Properties predicted by machine learning for real and hypothetical materials (not simulated directly):

rhombohedral AuNi₃Ge₆ (R-3m), Ge_Ni + Ni_Ge antisite pair, charge: 0 | ML-DFT (r2SCAN) | formation energy of a close antisite pair: 1.74 eV
cubic Al₃ZnFe₄ (Im-3m) | ML-DFT (r2SCAN) | estimated bandgap: 0.00 eV
tetragonal ZnLiAs (I-4m2) | ML-DFT (r2SCAN) (remark: without LO-TO splitting) | highest-frequency Γ mode without LO–TO splitting: 347 cm^-1
triclinic W₂CoYO₈(010) surface (P-1), from the bulk band edges | ML-hybrid DFT (HSE06) | valence band maximum below the vacuum level: 5.31 eV
monoclinic VCuK₂S₄(11-1) surface (C2/c) | ML-RPBE | energy of carbon adsorption with the revised Perdew–Burke–Ernzerhof (RPBE) functional: 4.37 eV
triclinic SnHf₃Sr₄O₁₂ (P-1), substitutional Y on the Sr site, in the growth that favours it most | ML-r2SCAN with HSE06 band edges (remark: further charges may be stable) | formation energy ΔE_f with the Fermi level at the center of the bandgap: 0.30 eV
NaNbN2 (C2/c), Nb vacancy | ML-DD-RSH-CAM (remark: further charges may be stable) | donor level (+/0) above E_v: 1.44 eV
KNbO₃/CaGe₀.₂₅Sn₀.₇₅O₃ heterojunction (substrate: KTaO₃(001)) | an ML model of a dielectric-dependent hybrid + SOC (remark: this method failed a lab check) | valence-band offset (KNbO₃ minus CaSn₀.₇₅Ge₀.₂₅O₃): 0.63 eV
tetragonal HfPtO₄ (I4₁md) | ML-hybrid DFT (HSE06) | estimated bandgap: 2.83 eV
Ni₂In₃ (0001) [P-3m1] with a Ti (0001) [P6₃/mmc] overlayer | ML-r2SCAN+rVV10 (remark: this method failed a lab check) | work of separation W_sep: 3.24 J/m^2
bilayer Cu3Se2O6Br2 | ML-r2SCAN+rVV10 (remark: this method failed a lab check) | ideal work of separation: 0.257 J/m^2
melt-quenched amorphous (Ta₂O₅)₀.₆₀₃(SiO₂)₀.₂₇₆(Y₂O₃)₀.₁₂₁ | ML-r2SCAN+rVV10 (remark: a learned potential made the glass) | mass density ρ_m: 6.55 g/cm³
Hf₂Si (211) [I4/mcm]/LiOH (001) [P4/nmm] | ML-r2SCAN+rVV10 with HSE06 band edges (remark: this method failed a lab check) | Schottky barrier Φ_n: 1.10 eV
amorphous Al0.9Si0.1O1.55 on InGaAs2 | ML-r2SCAN with hybrid band edges (remark: a learned potential made the glass; this method failed a lab check) | conduction-band offset (Al₀.₉Si₀.₁O₁.₅₅ minus InGaAs₂): 3.26 eV
a-Co₆₀B₃₀Ti₁₀ | ML-DFT (r2SCAN) (remark: a learned potential made the glass) | formation energy per atom (E_form): -0.13 eV atom⁻¹
hexagonal MnSi₂(10-11) surface (P6₂22) | ML-DFT (r2SCAN) | surface energy: 1.81 J/m^2